Machine-learning estimates, not calculations

ML-estimated r²SCAN+rVV10 run on L21 Co2FeAl(110) with a hexagonal MgB2(10-11) overlayer finished: work of separation per unit area = 3.23 J/m²
ML-estimated r²SCAN+rVV10 run on monoclinic MgV2O6(001) with a bcc Na(110) overlayer (remark: this method failed a lab check: work of separation) finished: work of separation per unit area = 1.11 J/m²
ML-estimated r²SCAN+rVV10 run on tetragonal MoSi2(101) with a fcc Pb(100) overlayer finished: work of separation per unit area = 1.55 J/m²
ML-estimated r²SCAN+rVV10 run on hexagonal SrAg5(10-10) with an orthorhombic CoGe2(110) overlayer finished: work of separation per unit area = 1.96 J/m²
ML-estimated r²SCAN+rVV10 run on tetragonal HgCdTe2(001) [zincblende (100)] with a B2 TiRe(100) overlayer (remark: this method failed a lab check: work of separation) finished: work of separation per unit area = 2.08 J/m²
ML-estimated r²SCAN+rVV10 run on I41/amd YSi2(001) on Pm-3m ScRh3(100) finished: work of separation per unit area = 6.14 J/m²
ML-estimated r²SCAN+rVV10 run on tetragonal WB(001) with a monoclinic Nb6C5(11-1) overlayer finished: work of separation per unit area = 3.63 J/m²
ML-estimated r²SCAN+rVV10 run on cubic RbI(110) with a monoclinic LuNbO4(010) overlayer finished: work of separation per unit area = 0.32 J/m²
ML-estimated r²SCAN+rVV10 run on Al3Sc(111)–Ta2O5(100) interface (remark: this method failed a lab check: a work of adhesion's change between two substrates) finished: interface separation energy = 1.32 J/m²
ML-estimated r²SCAN+rVV10 run on hexagonal K3Bi(10-10) with a β-W(111) overlayer (remark: this method failed a lab check: work of separation) finished: work of separation per unit area = 1.38 J/m²
ML-estimated r²SCAN+rVV10 run on Ag(111)–KCl(110) interface (remark: this method failed a lab check: a work of adhesion's change between two substrates) finished: interface separation energy = 0.43 J/m²
ML-estimated r²SCAN+rVV10 run on P-421c Pd4S(001) on Fm-3m Ni(111) finished: work of separation per unit area = 3.34 J/m²
ML-estimated r²SCAN+rVV10 run on cubic Mg2Ge(111) with a cubic ZrMo2(111) overlayer (remark: this method failed a lab check: work of separation) finished: work of separation per unit area = 2.55 J/m²
ML-estimated r²SCAN+rVV10 run on Ag(001)–MoC(10−10) interface (remark: this method has passed no lab check, and failed one on pairs that react) finished: interface separation energy = 2.56 J/m²
ML-estimated r²SCAN+rVV10 run on Pm-3m ScPd3(111) on P63/mmc AlTi4N3(0001) finished: work of separation per unit area = 4.42 J/m²
ML-estimated r²SCAN+rVV10 run on bcc Mo(110) with a hexagonal TaSi2(0001) overlayer finished: work of separation per unit area = 4.95 J/m²
ML-estimated r²SCAN+rVV10 run on cubic C(100) with an orthorhombic Ir3Si4(100) overlayer (remark: this method failed a lab check: work of separation) finished: work of separation per unit area = 4.6 J/m²
ML-estimated r²SCAN+rVV10 run on Fd-3m TiW(111) [bcc (111)] on I4/mmm In(101) finished: work of separation per unit area = 2.87 J/m²
ML-estimated r²SCAN+rVV10 run on δ-NbN(100) with a hexagonal MoC(10-10) overlayer finished: work of separation per unit area = 3.98 J/m²
ML-estimated r²SCAN+rVV10 run on tetragonal Si3Ge(112) [diamond structure (110)] with a Heusler Co2MnGe(110) overlayer (remark: this method failed a lab check: work of separation) finished: work of separation per unit area = 3.27 J/m²
ML-estimated r²SCAN+rVV10 run on tetragonal AgAlS2(101) with an orthorhombic Zr3AlN(021) overlayer (remark: this method failed a lab check: work of separation) finished: work of separation per unit area = 2.48 J/m²
ML-estimated r²SCAN+rVV10 run on tetragonal CoSn2(101) with a tetragonal TiAl3(112) overlayer finished: work of separation per unit area = 2.09 J/m²
ML-estimated r²SCAN+rVV10 run on oP10-CrB4(101) with a monoclinic Pd7Se2(10-1) overlayer finished: work of separation per unit area = 3.09 J/m²
ML-estimated r²SCAN+rVV10 run on L10 NbIr(101) with a hexagonal MoC(10-10) overlayer finished: work of separation per unit area = 5.19 J/m²
ML-estimated r²SCAN+rVV10 run on Pa-3 PdAs2(111) on P63mc CdSe(10-10) (remark: this method failed a lab check: work of separation) finished: work of separation per unit area = 0.93 J/m²
ML-estimated r²SCAN+rVV10 run on R-3m KDyS2(10-14) on I-42d CuBSe2(110) finished: work of separation per unit area = 0.41 J/m²
ML-estimated r²SCAN+rVV10 run on tetragonal MnPd(110) with a hexagonal Ru2B3(10-12) overlayer finished: work of separation per unit area = 3.69 J/m²
ML-estimated r²SCAN+rVV10 run on double perovskite Ca3WO6(001) with a cubic CoGa(110) overlayer (remark: this method failed a lab check: work of separation) finished: work of separation per unit area = 1.02 J/m²
ML-estimated r²SCAN+rVV10 run on pyrite-type RuTe2(100) with a rock-salt InTe(100) overlayer (remark: this method failed a lab check: work of separation) finished: work of separation per unit area = 1.03 J/m²
ML-estimated r²SCAN+rVV10 run on orthorhombic Zr2Se(100) with a bcc Nb(110) overlayer finished: work of separation per unit area = 2.87 J/m²
ML-estimated r²SCAN+rVV10 run on hexagonal NbN(10-10) with an orthorhombic Nb2B3(010) overlayer finished: work of separation per unit area = 3.62 J/m²
ML-estimated r²SCAN+rVV10 run on orthorhombic ZrGe2(001) with a tetragonal MnIr(110) overlayer finished: work of separation per unit area = 3.45 J/m²